Surrogate-model predictions

Crystal & System & Functional & Pair binding energy for ($\mathrm{Mg_{La}}$-$\mathrm{Fe_{i}}$)$^{+2}$ from $\mathrm{Mg_{La}}^{-1}$ + $\mathrm{Fe_{i}}^{+3}$ (energy cost of separating the pair) [eV] \\
\hline
A-La$_2$O$_3$ & complex of Mg substituting for La and the Fe interstitial & ML-estimated HSE & 1.3 \\